Values estimated by a neural network.

| formula | space group | functional | charge-current spin polarization P<sub>j</sub> [%] |
|---|---|---|---|
| Mn<sub>2</sub>NiAl | I-4m2 | ML-DFT-r2SCAN | 19 |
| NbV<sub>4</sub>Sc | P4/mmm | ML-DFT-r2SCAN | 5 |
| ZnCrSbSe4 | R-3m | ML-DFT-r2SCAN | 55 |
| V<sub>2</sub>Pd<sub>8</sub>Co | C2/m | ML-DFT-r2SCAN | 4 |